Estimates, from a fitted model

# ML-estimated fundamental band gap [electron volts]; ML-estimated mean atomic volume [Å³/atom]
CsDyO2, 4.58 18.56
Ge0.6Si0.4O2, 6.32 12.95
Zn$_{0.7}$Hg$_{0.3}$Se (zinc mercury selenide), 1.34 24.1
ZrBr$_2$ (zirconium bromide), 1.22 25.1
Cs$_3$Sm$_3$GeSe$_6$S$_2$, 2.24 31.8
Ti$_{0.98}$Zn$_{0.02}$O$_2$ (titanium zinc oxide), 3.23 10.75
TeBr$_2$, 1.91 33.8
Nd$_{1.98}$Na$_{0.02}$Se$_{2.99}$ (neodymium sodium selenide), 1.94 25.8
PtNb$_2$S$_4$Se$_2$, 0.78 19.68
InEuPSe4, 1.90 27.3
K$_2$MgO$_4$Si, 6.09 14.77
Rb$_2$Te$_{0.3}$O$_{0.7}$, 1.99 33.4
CsSnCl2.92Br0.08, 2.66 34.2
LiNb2.25Sb0.75Bi4O12, 3.05 13.87
YI$_{1.5}$Cl$_{1.5}$, 4.54 36.3
GaSb$_{0.04}$P$_{0.96}$, 2.12 20.6